According to ML-DFT (r2SCAN), rubidium lithium zinc fluoride (Rb2LiZnF6) (R-3m, #166) has a largest intraband plasma frequency of 0.8 eV.
At the ML-DFT (r2SCAN) level, Ba3CoLu2N6O13Si9 (Cc, #9) shows a hole mass parallel to the c-axis of 7 m₀.
At the ML-DFT (r2SCAN) level, Ge2Si2Sr3 (Immm, #71) shows a characteristic Debye temperature Θ of 313 K.
According to ML-r2SCAN+rVV10, GeHfSe2 (R3m, #160) has a lowest plasmon energy ħω_pl of 18 eV.
According to ML-DFT (r2SCAN), As2Co2Lu2N6SSr3Zr2 (I4mm, #107) has a total magnetic moment per atom of 0.00 μB per atom.
According to ML-r2SCAN shifted to the HSE06 gap+SOC, rubidium strontium fluoride (Rb2SrF4) (Pbam, #55) has a refractive index at 589 nm of 1.4.
According to ML-DFT (r2SCAN), As2CuRu2Sc (Pmn21, #31) has a bulk modulus −V(∂P/∂V) of 160 GPa.
At the ML-DFT (r2SCAN) level, ordered TiCrSi0.5Ge0.5Rh (I212121, #24) shows a lowest plasmon energy ħω_pl of 19 eV.